BeCu₂SiSe₄ (I4̄2m), Fe substitutional on Cu / ML-r2SCAN with HSE06 band edges (remark: further charges may be stable) / trap level Et − Ev (0/−) 1.9 eV
V₇Ta₈PaO₄₀ (Cm), Pa antisite on the vanadium site / ML-DD-RSH-CAM (remark: further charges may be stable) / trap level Et − Ev (0/−) 2.5 eV
CaZnSi2O6 (C2/c), Na on Ca's site / ML-HSE (remark: further charges may be stable) / trap level Et − Ev (0/−) 0.7 eV
CuZn2AlS4 (I-42m), Li on Zn's site / ML-HSE (remark: further charges may be stable) / trap level Et − Ev (0/−) 0.3 eV
CdMgTeSe (R3m), N substitutional on Se / ML-r2SCAN+rVV10 with HSE06 band edges (remark: further charges may be stable) / trap level Et − Ev (0/−) 0.1 eV
AgInS₂ (silver indium sulfide) (I4̄2d), S vacancy defect / ML-HSE (remark: further charges may be stable) / trap level Et − Ev (0/−) 1.6 eV
WSrBa₂O₆ (C2/m), Zr substitutional on W / ML-r2SCAN with HSE06 band edges (remark: further charges may be stable) / trap level Et − Ev (0/−) 1.2 eV
wurtz-kesterite FeAg₂SiS₄, Cu substitutional on Fe / ML-r2SCAN+rVV10 with HSE06 band edges (remark: further charges may be stable) / trap level Et − Ev (0/−) 1.2 eV
Sc2GaN3 (C2/c), N on Ga's site / ML-r2SCAN with HSE06 band edges (remark: further charges may be stable) / trap level Et − Ev (0/−) 1.4 eV
CoAs₃ (cobalt triarsenide) (Im3̄), C substitutional on As / ML-HSE (remark: further charges may be stable) / trap level Et − Ev (0/−) 0.0 eV
SnCsSe₃ (P1̄), P substitutional on Se / ML-HSE (remark: further charges may be stable) / trap level Et − Ev (0/−) 1.4 eV
La3AlO6 (Cmc21), Al on La's site / ML-HSE (remark: further charges may be stable) / trap level Et − Ev (0/−) 4.9 eV
Sr3AlP3 (Cmce), Fe on Sr's site / ML-r2SCAN+rVV10 with HSE06 band edges (remark: further charges may be stable) / trap level Et − Ev (0/−) 1.6 eV
SiO₂ (silica) (C222₁), Cu substitutional on Si / ML-r2SCAN with HSE06 band edges (remark: further charges may be stable) / trap level Et − Ev (0/−) 3.1 eV
Ba4PtTi2O10 (Cmce), Cr on Ti's site / ML-r2SCAN with HSE06 band edges (remark: further charges may be stable) / trap level Et − Ev (0/−) 1.8 eV
MgSbPbF₉ (R3c), F vacancy defect / ML-HSE (remark: further charges may be stable) / trap level Et − Ev (0/−) 4.0 eV
WSe₂ (tungsten diselenide) (P6₃/mmc), Tm substitutional on W / ML-HSE (remark: further charges may be stable; 4f levels left out) / trap level Et − Ev (0/−) 0.3 eV
BiGaTeO6 (P312), Cl on O's site / ML-HSE (remark: further charges may be stable) / trap level Et − Ev (0/−) 2.5 eV
GaPt₂Zr₂Sb (I4̄2d), C substitutional on Sb / ML-r2SCAN with HSE06 band edges (remark: further charges may be stable) / trap level Et − Ev (0/−) 0.3 eV
MoTe2 (P63/mmc), Tm on Mo's site / ML-r2SCAN+rVV10 with HSE06 band edges (remark: further charges may be stable; 4f levels left out) / trap level Et − Ev (0/−) 0.4 eV
SiS₂ (silicon disulfide) (P2₁/c), P substitutional on S / ML-r2SCAN with HSE06 band edges (remark: further charges may be stable) / trap level Et − Ev (0/−) 2.2 eV
AuTlGe₂O₆ (C2/c), Ni substitutional on Au / ML-r2SCAN with HSE06 band edges (remark: further charges may be stable) / trap level Et − Ev (0/−) 2.4 eV
SnCdSbP (Cc), N substitutional on P / ML-r2SCAN+rVV10 with HSE06 band edges (remark: further charges may be stable) / trap level Et − Ev (0/−) 0.7 eV
ReBa₃N₄H (I4/mcm), native N interstitial / ML-HSE (remark: further charges may be stable) / trap level Et − Ev (0/−) 1.6 eV